Surrogate-model predictions

Within surrogate hybrid DFT (HSE06), diffusion of interstitial Co in bixbyite scandium sesquioxide (Ia-3) (q = 0) is found to have a migration barrier of 0.86 eV.
Within ML-hybrid DFT (HSE06), diffusion of the Ti$_\text{Si}$-V$_\text{Si}$ complex in diamond-cubic elemental silicon (Fd-3m) (q = +1) is found to have a migration barrier of 1.83 eV.
Diffusion of interstitial In in rutile tin(IV) oxide (P4$_2$/mnm) (q = +1) was studied in ML-hybrid DFT (HSE06), where its migration barrier equals 0.59 eV.
Within estimated DFT (r2SCAN), diffusion of the Se$_\text{O}$-V$_\text{O}$ complex in zircon-type ZrSiO$_4$ (I4$_1$/amd) (q = +2) is found to have a migration barrier of 2.78 eV.
Within estimated DFT (r2SCAN), diffusion of interstitial Cr in zinc-blende ZnSe (F-43m) (q = +2) is found to have a migration barrier of 0.66 eV.
Within ML-predicted hybrid DFT (HSE06), diffusion of the C$_\text{O}$-V$_\text{O}$ complex in β-gallium sesquioxide (C2/m) (q = +2) is found to have a migration barrier of 2.31 eV.
Diffusion of interstitial vanadium in monoclinic zirconium(IV) oxide (P2$_1$/c) (q = +5) was studied in ML-hybrid DFT (HSE06), where its migration barrier equals 1.95 eV.
Within surrogate hybrid DFT (HSE06), Sc migration by the vacancy mechanism in ZnS (F-43m) (zinc-blende, on Zn's site, paired with a vacancy of Zn, charge -1) is found to have a migration barrier of 1.44 eV.